Properties predicted by machine learning for known or invented materials (not first-principles results)

compound, symmetry, system, functional, remark, result
ZrSi(010) on a PbClF(001) substrate, -, -, ML-r2SCAN+rVV10, this method failed a lab check, work of separation per unit area 0.53 J m-2
crystalline Nb3HfC4/amorphous HfSiO4 gate stack, -, -, ML-DFT-r2SCAN, a learned potential made the glass, unrelaxed work of separation 1.14 J m-2
SrSiS3, P2/m, "neutral strontium monovacancy, Sr-rich conditions", ML-r2SCAN+rVV10, -, defect formation enthalpy ΔHf 7.57 eV
single-layer Bi2Se3 in contact with Bi(0001), -, -, ML-r2SCAN+rVV10, -, unrelaxed work of separation W_sep 0.34 J m-2
amorphous Si0.38Y0.33Ta0.29O1.98, -, -, ML-DFT-r2SCAN, a learned potential made the glass, E_form -3.22 eV per atom
GaN/Ga0.625In0.375N heterostructure on a (0001) GaN substrate, -, -, ML-HSE06 + spin-orbit coupling, this method failed a lab check, conduction band offset Ec(In0.375Ga0.625N) − Ec(GaN) -0.96 eV
MnNiSi4, P4/mmm, (110) face, ML-DFT-r2SCAN, -, γ_surf 1.42 J m-2
ordered K1.5Li1.5N2Cl8, P-3m1, -, ML-DFT-HSE06, -, predicted band gap 2.71 eV
BaLa2S4, P63cm, "one barium and one lanthanum atom with their lattice sites swapped, charge: 0", ML-r2SCAN+rVV10, -, antisite pair formation energy (nearby sites) 0.96 eV
BeTe(110)–PtIn2 interface, -, -, ML-r2SCAN with HSE06 band edges, this method failed a lab check, Schottky barrier Φn 1.80 eV
La(111)/B-terminated MgB2(0001) interface, -, -, ML-r2SCAN+rVV10, this method failed a lab check, interface separation energy 4.65 J m-2
6H-SiC(000-1)–MnAs interface, -, -, ML-DFT-r2SCAN, -, interface energy 2.87 J m-2
InAlP2(110)–HfNi2Si2 interface, -, -, ML-r2SCAN with HSE06 band edges, this method failed a lab check, Schottky barrier Φn 1.03 eV
CuMoO4, P4122, -, ML-DFT-r2SCAN, -, modulus of rigidity (G) 32.9 GPa
Ba2Sn3O8, C2/m, "manganese substitutional on tin, optimal growth conditions for forming the defect", ML-r2SCAN with HSE06 band edges, further charges may be stable, midgap formation energy 0.45 eV
Sc3Ru2Pt, P-3m1, "neutral platinum monovacancy, Pt-rich conditions", ML-DFT-r2SCAN, -, defect formation enthalpy ΔHf 3.19 eV
Y3MgCrS7, P63, -, ML-r2SCAN and HSE06, -, static dielectric constant 16.0
amorphous As4Ga34Ge62, -, -, an ML model of a learned potential, -, mass density 4.85 g/cm^3
Ga2HfO5, Pnnm, at 300 kelvin, ML-r2SCAN+rVV10, -, κL (isotopically pure) 3.04 W/mK
Sn(100) on KCl(110) (rock salt structure), -, -, ML-r2SCAN+rVV10 with HSE06 band edges, -, Schottky barrier Φn 2.94 eV
amorphous Sb27Se37Te36, -, -, ML-r2SCAN+D3, a learned potential made the glass, predicted bandgap without tail states 0.96 eV
MnOs3Al2, P-3m1, (0001) face, ML-RPBE, -, energy of oxygen adsorption with the revised Perdew–Burke–Ernzerhof (RPBE) functional -0.42 eV
In0.5Al0.1875Ga0.3125As/In0.5625Al0.25Ga0.1875As0.8125P0.1875 heterostructure on a (001) In0.125Ga0.875As substrate, -, -, ML-HSE06 + spin-orbit coupling, this method failed a lab check, conduction band offset Ec(In0.5625Al0.25Ga0.1875As0.8125P0.1875) − Ec(In0.5Al0.1875Ga0.3125As) 0.11 eV
InCu, P4/mmm, (100) face, ML-DFT-r2SCAN, -, workfunction 4.18 eV